About these data: all values are estimated by a machine-learned model of the named method and are neither calculated nor measured. Some random noise has been added.

In this work, the film-substrate work of separation (including relaxation, with the impurity remaining on the surface where it is more stable) for the interface between TiAl(101) and X1 oxyorthosilicate-type La2SiO5(-101) containing 9.7 F atoms per square nanometre (remark: not checked against measurements) at the ML-predicted r2SCAN level is 0.3 J/m2.
In ML-predicted r2SCAN, the relaxed work of adhesion associated with the RuAl(110)/ReB2(10-10) (rhenium diboride structure) junction incorporating 1/4 ML of C (remark: not checked against measurements) is 3.6 J/m².
As for Fe(110)/delafossite-type PdCoO2(01-12) with Cl at 0.40 monolayer coverage between film and substrate (remark: this method has passed no lab check, and failed one on pairs that react), the work of adhesion (energy per area to part the interface into relaxed surfaces, leaving the impurity where the energy is lower) with ML-predicted r2SCAN+rVV10 comes out at about 0.59 J/m2.
The interfacial work of separation obtained with ML-predicted r2SCAN+rVV10 for Fe2P-type Pd2Si(11-21) covered first with Ti at an areal density of 3.8 nm^-2 and then with Ag(001) (remark: this method has passed no lab check, and failed one on pairs that react) is about 2.9 J/m².
For the W(110)/V-ended V3Si(001) (A15 structure) junction incorporating H impurities at 6.9e14 cm⁻² (remark: this method has passed no lab check, and failed one on pairs that react), ML-predicted r2SCAN+rVV10 gives the interfacial work of separation (both surfaces relaxed, impurity retained by the one that binds it more strongly) as 3.8 J/m2.
